TiV4Se8 (F-43m), (100) surface
functional: ML-r²SCAN
work function: 5.13 eV

AlGaN<sub>2</sub>(000-1) with a NbZn<sub>3</sub> overlayer
functional: ML-r2SCAN with HSE06 band edges
remark: this method failed a lab check
electron barrier: 2.49 eV

Zn<sub>x</sub>Cd<sub>1−x</sub>Se (x = 0.3125)/In<sub>0.625</sub>Ga<sub>0.375</sub>As<sub>0.8125</sub>P<sub>0.1875</sub> interface (substrate: InP(001))
functional: ML-HSE06 with spin–orbit coupling
remark: this method failed a lab check
hole barrier from the first layer into the second: -0.72 eV

Ba<sub>16</sub>AgIr<sub>9</sub>Pd<sub>3</sub>Pt<sub>3</sub> (I4mm, tetragonal)
functional: ML-r²SCAN
bulk modulus: 40.8 GPa

monolayer PtS<sub>2</sub> in contact with VTe<sub>2</sub>
functional: ML-r2SCAN+rVV10
unrelaxed work of separation: 0.29 J/m²

MgTiO<sub>3</sub> (magnesium metatitanate) (R-3, rhombohedral), hydrogen interstitial defect (H<sub>i</sub>)
functional: an ML model of the study of a defect (r2SCAN, against HSE06's band edges)
remark: further charges may be stable
defect's formation energy in mid-gap, under the growth that favours it: 0.39 eV

amorphous Si89Sr11 oxide
functional: an ML model of a learned potential
density: 2.45 g/cm³

BaLaCu<sub>2</sub>P<sub>2</sub> (P-3m1, trigonal)
functional: ML-r²SCAN
plasma frequency: 2.59 eV

LaP(100)/AgIn<sub>5</sub>Se<sub>8</sub>(001) junction
functional: ML-r2SCAN+rVV10
remark: this method failed a lab check
work of separation: 0.69 J/m²

AlSiBON glass (17.7 at.% Al, 16.1 at.% Si, 5.5 at.% B, 47.9 at.% O and 12.7 at.% N)
functional: ML-r2SCAN+rVV10
remark: a learned potential made the glass
Young's modulus: 121 GPa

monolayer Bi2Se3 on CuZn(110)
functional: ML-r2SCAN+rVV10 with HSE06 band edges
remark: this method failed a lab check
electron barrier: -0.81 eV

Al<sub>3</sub>Sc(111)/thortveitite-structured Y<sub>2</sub>Si<sub>2</sub>O<sub>7</sub>(110) interface
functional: ML-r2SCAN+rVV10 with HSE06 band edges
electron barrier: 1.95 eV

Ga–Si–Sb–S glass (24 at.% Ga, 36 at.% Si, 17 at.% Sb and 23 at.% S)
functional: ML-r2SCAN+rVV10
remark: a learned potential made the glass
formation energy: -0.16 eV/atom

P-3m1 Ag2F(01-11) on P-4m2 InGaSb2(112) [zincblende (110)]
functional: ML-r2SCAN+rVV10 with HSE06 band edges
remark: this method failed a lab check
electron barrier: 0.09 eV

ZnO(10-10) with a CuAl<sub>2</sub> overlayer
functional: ML-r2SCAN with HSE06 band edges
remark: this method failed a lab check
electron barrier: -0.40 eV

a-ZrO<sub>2</sub>–IrGa interface
functional: ML-r²SCAN
remark: a learned potential made the glass; this method failed a lab check
effective work function: 4.18 eV

AlGaN<sub>2</sub>(0001) with an Ag<sub>3</sub>Sn overlayer
functional: ML-r2SCAN with HSE06 band edges
remark: this method failed a lab check
electron barrier: 1.53 eV

InGaN<sub>2</sub>(010) [wurtzite (10-10)]/Ba<sub>2</sub>TiO<sub>4</sub>(10-1) junction
functional: ML-r2SCAN+rVV10
remark: this method failed a lab check
work of separation: 1.45 J/m²

Ag<sub>2</sub>ScBSe<sub>4</sub> (I-4, tetragonal), selenium monovacancy (V<sub>Se</sub>)
functional: ML-DD-RSH-CAM
remark: further charges may be stable
transition level above valence band (0/-1): 2.17 eV

KZnGa2P3 (Ama2)
functional: ML-r²SCAN
mean linear thermal expansion at 300 K: 13.0 ppm/K

Nb (niobium metal) (Im-3m, cubic), dilute W impurity
functional: ML-r²SCAN
heat of solution from its element: -0.05 eV

β-Al<sub>0.5</sub>In<sub>0.25</sub>Ga<sub>1.25</sub>O<sub>3</sub>/β-Al<sub>x</sub>In<sub>1−x</sub>GaO<sub>3</sub> (x = 0.5) interface (substrate: β-Al<sub>1.25</sub>In<sub>0.5</sub>Ga<sub>0.25</sub>O<sub>3</sub>(001))
functional: an ML model of a dielectric-dependent hybrid with spin–orbit coupling
remark: this method failed a lab check
electron barrier from the first layer into the second: -0.21 eV

BaHf(AlO3)2 (R-3c), Pd on Al's site, in the growth that favours it most
functional: ML-r2SCAN with HSE06 band edges
remark: further charges may be stable
formation energy with Fermi level in mid gap: 1.70 eV

Hf<sub>3</sub>AlGa<sub>8</sub>Ag<sub>12</sub>(100) (Cmm2, orthorhombic)
functional: ML-r²SCAN
work function: 4.40 eV

Hf(0001)/orthorhombic perovskite-structured CaZrO<sub>3</sub>(001) interface
functional: ML-r2SCAN+rVV10 with HSE06 band edges
electron barrier: 0.86 eV

K in Ir at 750 K
functional: ML-r²SCAN
free energy of segregation to grain boundaries: -2.10 eV

Cr<sub>4</sub>C<sub>3</sub>N (P-6m2, hexagonal)
functional: ML-r2SCAN, quasi-harmonic to first order
mean linear thermal expansion at 300 K by r2SCAN: 4.8 10⁻⁶/K

AgMg2Ni3 (P6/mmm)
functional: ML-r²SCAN
bulk modulus: 110 GPa

Gd<sub>2</sub>FeN<sub>2</sub> (I4/mmm, tetragonal)
functional: ML-HSE06
estimated band gap: 0.00 eV

amorphous Sr45Si36Mg10La9 oxide
functional: ML-HSE06
remark: a learned potential made the glass
estimated gap with tail states: 5.19 eV

HfAlZrON glass (20.2 at.% Hf, 10.5 at.% Al, 6.7 at.% Zr, 48.8 at.% O and 13.8 at.% N)
functional: ML-r2SCAN+rVV10
remark: a learned potential made the glass
density: 7.52 g/cm³

Mg4Ta2MnN6 (P-1), neutral N vacancy, N-rich
functional: ML-r²SCAN
formation energy: 3.09 eV